# Neural-network predictions (not simulated directly)

PdC6S2H18Cl2 in C2/m, no. 12 was studied in ML-r2SCAN+rVV10, where its m_e* equals 3.9 m_e.
Within an ML model of a dielectric-dependent hybrid + spin-orbit coupling, Ca0.5Sr0.5SnO3/BaTiO3 grown on SrTiO3(001) (remark: this method failed a lab check) is found to have a conduction band offset E_c(BaTiO3) − E_c(Sr0.5Ca0.5SnO3) of -0.69 eV.
Within ML-r2SCAN+rVV10, the (112) surface of CdMnSe2 in P-4m2 (from the bulk band edges) is found to have an ionization potential (IP) of 6.04 eV.
Within ML-HSE06, a (110)-oriented C11H17N5O5 surface in C2, no. 5 (from the bulk band edges) is found to have an ionization potential (IP) of 6.41 eV.
Within ML-r2SCAN+rVV10, CsAgGa2Cl8 in P-3, no. 147 is found to have a m_e* of 0.49 m_e.
Within ML-r2SCAN, amorphous Co67Y19Mn14 (remark: a learned potential made the glass; the modulus is about 15% above a fully relaxed glass's) is found to have a modulus of elasticity in tension of 96 GPa.
The (11-22) surface of Sr3AlN3 in P63/m was studied in ML-r2SCAN, where its ionization potential (IP) equals 2.64 eV.
Within ML-r2SCAN+rVV10, a (210)-oriented CaGa2SnN4 surface in Pmn2_1, no. 31 is found to have a surface energy per unit area of 1.50 J/m2.
BeZnSeSN4 in P2/c (temperature: 300) was studied in ML-r2SCAN, where its r2SCAN-BTE orientationally averaged lattice thermal conductivity at 300 K in the isotopically pure limit equals 12.6 W m-1 K-1.
Within ML-r2SCAN+rVV10, Ba4SrS5 in P1 is found to have a valence-band hole effective mass of 1.17 m_e.
Within ML-r2SCAN with HSE06 band edges, interstitial H in YIn3N4 in Cmc21 (remark: further charges may be stable) is found to have a donor level (0/+) above E_v of 1.49 eV.
Ni3Se2F2 in I2_13, no. 199 was studied in ML-r2SCAN, where its predicted energy band gap equals 0.62 eV.
t-HfO2(101)/hexagonal Si3N4(10-10) was studied in ML-r2SCAN+rVV10 with HSE06 band edges, where its valence band offset E_v(HfO2) − E_v(Si3N4) equals -1.94 eV.
Within ML-r2SCAN, Ca2AlTaO6 in I4/m, no. 87 is found to have a static dielectric constant κ of 23.8.
Ag(001) on BeO(10−10) (wurtzite structure) was studied in ML-r2SCAN+rVV10 with HSE06 band edges, where its E_c − E_F at the interface equals 5.08 eV.
FeAs2O6 in P-31m, no. 162 was studied in ML-r2SCAN+U, where its direction-averaged coefficient of linear thermal expansion (CLTE) at 300 K equals 7.3 ×10⁻⁶ K⁻¹.
Al0.78Si0.17B0.05O1.58 glass was studied in ML-r2SCAN with HSE06's shift (remark: a learned potential made the glass; this method failed a lab check), where its predicted Tauc gap equals 5.87 eV.
amorphous Te61Ta29B10 oxide was studied in ML-r2SCAN+rVV10 (remark: a learned potential made the glass), where its ΔE_f equals -1.82 eV/atom.
Within ML-HSE06 + spin-orbit coupling, In0.125Ga0.875P/AlAs0.3125P0.6875 on Al0.4375Ga0.5625P(001) (remark: this method failed a lab check) is found to have a conduction band offset E_c(AlAs0.3125P0.6875) − E_c(In0.125Ga0.875P) of -0.55 eV.
Within ML-RPBE, a (100)-oriented Ca3Hf2O7 surface in Cmc2_1, no. 36 is found to have an energy of adsorption of NH2 (GGA-RPBE) of 1.18 eV.
Within ML-r2SCAN, Sr6Ge5In in P1, no. 1 is found to have a bare plasma frequency ω_pl of 1.46 eV.
CaPbAlTaO6 in R3, no. 146 was studied in ML-r2SCAN, where its m_e* equals 1.01 m_e.
Within ML-r2SCAN+rVV10 with HSE06 band edges, AgGaTe2(101)/InN(10-10) is found to have a valence band offset E_v(AgGaTe2) − E_v(InN) of 0.96 eV.
a (130)-oriented CaPtSn2 surface in Cmcm, no. 63 was studied in ML-r2SCAN, where its surface energy per unit area equals 0.70 J/m2.